Properties predicted by machine learning for known or invented materials:

When monoclinic magnesium chloroaluminate in C2/c, no. 15 is calculated with ML-r2SCAN+rVV10, the arithmetic mean of the phonon frequencies is 217 cm⁻¹.